According to ML-r²SCAN, Ca<sub>2</sub>Al<sub>2</sub>SiO<sub>7</sub> (C2AS) (P2<sub>1</sub>) has a mean LO phonon frequency ω<sub>LO</sub> of 56.9 meV.

According to ML-r²SCAN+rVV10 and r²SCAN, SrCr2O5(SeO3)2 (P-1) has a mean LO phonon frequency ω<sub>LO</sub> of 49.6 meV.

According to ML-r²SCAN, Bi<sub>4</sub>CdO<sub>7</sub> (C2/c) has a mean LO phonon frequency ω<sub>LO</sub> of 43.6 meV.

According to ML-r²SCAN, BaFO<sub>2</sub> (Cm) has a mean LO phonon frequency ω<sub>LO</sub> of 34.8 meV.

At the ML-r²SCAN level, BaF<sub>6</sub>SnZn (P3) shows a mean LO phonon frequency ω<sub>LO</sub> of 36.8 meV.

According to ML-r²SCAN, GeI<sub>2</sub>Lu<sub>2</sub>Mg<sub>2</sub>N<sub>6</sub> (Pmm2) has a mean LO phonon frequency ω<sub>LO</sub> of 51.1 meV.

According to ML-r²SCAN+rVV10 and r²SCAN, HfKNS (P2<sub>1</sub>/c) has a mean LO phonon frequency ω<sub>LO</sub> of 45.1 meV.

According to ML-r²SCAN, Sr6P3WN11 (Pmn21) has a mean LO phonon frequency ω<sub>LO</sub> of 50.5 meV.

At the ML-r²SCAN level, AlCrO<sub>3</sub> (C2/c) shows a mean LO phonon frequency ω<sub>LO</sub> of 88.7 meV.

At the ML-r²SCAN level, Cs<sub>2</sub>F<sub>7</sub>FeSr (C2/m) shows a mean LO phonon frequency ω<sub>LO</sub> of 33.2 meV.

According to ML-r²SCAN, CaLi<sub>2</sub>Se<sub>4</sub>Si (I-42m) has a mean LO phonon frequency ω<sub>LO</sub> of 29.9 meV.

At the ML-r²SCAN level, BaCeCuSe<sub>3</sub> (Cmcm) shows a mean LO phonon frequency ω<sub>LO</sub> of 21.7 meV.

At the ML-r²SCAN level, CeO<sub>2</sub> (ceria) (P2<sub>1</sub>/c) shows a mean LO phonon frequency ω<sub>LO</sub> of 68.3 meV.

At the ML-r²SCAN+rVV10 and r²SCAN level, Li2CdBr4 (Pnma) shows a mean LO phonon frequency ω<sub>LO</sub> of 28.2 meV.

According to ML-r²SCAN+rVV10 and r²SCAN, BaHg5Se6 (P21) has a mean LO phonon frequency ω<sub>LO</sub> of 12.0 meV.

According to ML-r²SCAN, Be<sub>5</sub>PdTe<sub>6</sub> (P4<sub>2</sub>/mmc) has a mean LO phonon frequency ω<sub>LO</sub> of 44.4 meV.

According to ML-r²SCAN+rVV10 and r²SCAN, MgSb<sub>4</sub>Te<sub>7</sub> (P-3m1) has a mean LO phonon frequency ω<sub>LO</sub> of 16.3 meV.

At the ML-r²SCAN level, CrLi<sub>3</sub>MnO<sub>8</sub> (R3m) shows a mean LO phonon frequency ω<sub>LO</sub> of 59.3 meV.

According to ML-r²SCAN, Bi<sub>2</sub>HfHg<sub>2</sub>SSe<sub>5</sub> (P4mm) has a mean LO phonon frequency ω<sub>LO</sub> of 17.3 meV.

At the ML-r²SCAN level, GeO<sub>2</sub>Sr (Cmcm) shows a mean LO phonon frequency ω<sub>LO</sub> of 48.5 meV.

According to ML-r²SCAN, Sr3LaRhO6 (R-3c) has a mean LO phonon frequency ω<sub>LO</sub> of 50.3 meV.

At the ML-r²SCAN+rVV10 and r²SCAN level, orthorhombic antiperovskite Ba<sub>3</sub>GeO shows a mean LO phonon frequency ω<sub>LO</sub> of 23.9 meV.

According to ML-r²SCAN, Sc4Fe2O9 (P-3c1) has a mean LO phonon frequency ω<sub>LO</sub> of 82.1 meV.

According to ML-r²SCAN, HfIrKO<sub>4</sub> (Pnma) has a mean LO phonon frequency ω<sub>LO</sub> of 51.0 meV.

At the ML-r²SCAN level, Bi<sub>2</sub>MgS<sub>2</sub>Te<sub>2</sub> (P2) shows a mean LO phonon frequency ω<sub>LO</sub> of 21.0 meV.

According to ML-r²SCAN, BeCl<sub>6</sub>MgSn (P312) has a mean LO phonon frequency ω<sub>LO</sub> of 27.1 meV.

At the ML-r²SCAN level, Se<sub>12</sub>Y<sub>4</sub>Zr<sub>3</sub> (P-1) shows a mean LO phonon frequency ω<sub>LO</sub> of 25.5 meV.

According to ML-r²SCAN, F<sub>5</sub>KNaNbO (P4/nmm) has a mean LO phonon frequency ω<sub>LO</sub> of 40.4 meV.

According to ML-r²SCAN, Ba<sub>3</sub>O<sub>23</sub>Si<sub>4</sub>W<sub>4</sub> (P6<sub>3</sub>/mmc) has a mean LO phonon frequency ω<sub>LO</sub> of 57.8 meV.

At the ML-r²SCAN level, SrO3 (Aea2) shows a mean LO phonon frequency ω<sub>LO</sub> of 35.8 meV.

At the ML-r²SCAN level, CSr<sub>2</sub> (Fm-3m) shows a mean LO phonon frequency ω<sub>LO</sub> of 40.3 meV.

According to ML-r²SCAN, BaGaNO (Pca2<sub>1</sub>) has a mean LO phonon frequency ω<sub>LO</sub> of 47.2 meV.